Surrogate-model predictions

## Si, complex formed by O in an interstitial position and Fe in an interstitial position
ML-HSE results
binding energy (energy released on pairing) for Feᵢ[+] + Oᵢ[0] -> (Feᵢ-Oᵢ)[+]: 0.44 eV

## beta-Ga2O3 (C2/m), Br on O's site next to a vacancy of Ga
ML-HSE results
binding energy (energy released on pairing) for Fermi energy at mid-gap: 2.68 eV

## 4H-SiC, complex formed by N in an interstitial position and In incorporated on the C sublattice
ML-estimated HSE results
binding energy (energy released on pairing) for Fermi energy at the valence band edge: 0.38 eV

## monoclinic HfO₂ (P2₁/c), complex formed by Cr in an interstitial position and F incorporated on the O sublattice
ML-HSE results
binding energy (energy released on pairing) for F_O[+] + Crᵢ[−] -> (F_O-Crᵢ)[0]: 0.53 eV

## bixbyite In₂O₃, complex formed by Zr incorporated on the In sublattice and I incorporated on the O sublattice
surrogate HSE results
binding energy (energy released on pairing) for I_O[+] + Zr_In[+] -> (I_O-Zr_In)[2+]: -0.42 eV

## theta-Al2O3 (C2/m), Zr on Al's site next to interstitial K
ML-estimated HSE results
binding energy (energy released on pairing) for Fermi energy at mid-gap: -0.37 eV

## h-BN (P6₃/mmc), complex formed by Li in an interstitial position and Ta incorporated on the B sublattice
ML-predicted HSE results
binding energy (energy released on pairing) for Ta_B[0] + Liᵢ[+] -> (Ta_B-Liᵢ)[+]: 1.17 eV

## alpha-quartz SiO₂ (P3₂21), complex formed by Li incorporated on the Si sublattice and Al incorporated on the Si sublattice
estimated HSE results
binding energy (energy released on pairing) for Al_Si[−] + Li_Si[2−] -> (Al_Si-Li_Si)[3−]: -1.14 eV

## Ga1 N1, complex formed by Li in an interstitial position and F in an interstitial position
ML-estimated HSE results
binding energy (energy released on pairing) for Fermi energy at the valence band edge: 0.01 eV

## O1 Zn1, complex formed by Na incorporated on the Zn sublattice and Ga incorporated on the O sublattice
surrogate HSE results
binding energy (energy released on pairing) for Ga_O[3+] + Na_Zn[−] + 2 h⁺ -> (Ga_O-Na_Zn)[4+]: 3.49 eV

## monoclinic ZrO₂ (P2₁/c), complex formed by Cr in an interstitial position and W incorporated on the Zr sublattice
ML-estimated HSE results
binding energy (energy released on pairing) for Fermi energy at mid-gap: -0.1 eV

## rutile GeO₂, complex formed by Ga incorporated on the Ge sublattice and Ag incorporated on the Ge sublattice
ML-estimated HSE results
binding energy (energy released on pairing) for Ag_Ge[+] + Ga_Ge[0] -> (Ag_Ge-Ga_Ge)[+]: 0.58 eV

## Al1 N1, complex formed by H in an interstitial position and K incorporated on the Al sublattice
ML-estimated HSE results
binding energy (energy released on pairing) for K_Al[2−] + Hᵢ[+] -> (K_Al-Hᵢ)[−]: 2.56 eV